| crystal | space group | system | theory | energy to exchange two nearby atoms [eV] |
|---|---|---|---|---|
| platinum digermanide (PtGe2) | Fm-3m | Pt_Ge + Ge_Pt antisite pair, charge: 0 | ML-r2SCAN meta-GGA | 1.36 |
| Co5B2P | I4/mcm | B and Co on each other's sites, charge: 0 | ML-r2SCAN meta-GGA | 2.84 |
| FeAl2 | Fm-3m | Al_Fe + Fe_Al antisite pair, charge: 0 | ML-r2SCAN meta-GGA | 1.27 |
| MoAu4 | Pnma | Au_Mo + Mo_Au antisite pair, charge: 0 | ML-r2SCAN meta-GGA | 1.10 |
| Hf3Bi | Cmcm | Bi_Hf + Hf_Bi antisite pair, charge: 0 | ML-r2SCAN meta-GGA | 1.92 |
| La4FeSb2O10 | Pbcm | La and Sb on each other's sites, charge: 0 | ML-r2SCAN meta-GGA | 1.38 |
| Fe3Rh5 | P4/mmm | Rh and Fe on each other's sites, charge: 0 | ML-r2SCAN meta-GGA | 0.05 |
| La2Mg16Sc | R3m | Sc_Mg + Mg_Sc antisite pair, charge: 0 | ML-r2SCAN meta-GGA | 0.19 |
| Sr4CuNiO6 | C2/m | Sr_Cu + Cu_Sr antisite pair, charge: 0 | ML-r2SCAN meta-GGA | 2.51 |
| Ba4RuO6 | R-3c | Ru_Ba + Ba_Ru antisite pair, charge: 0 | ML-r2SCAN meta-GGA | 3.57 |
| ZrAs2Se7 | Fddd | As_Se + Se_As antisite pair, charge: 0 | ML-r2SCAN+rVV10 | 1.62 |
| Rh2Mo3O12 | Pbcn | Rh_Mo + Mo_Rh antisite pair, charge: 0 | ML-r2SCAN meta-GGA | 3.80 |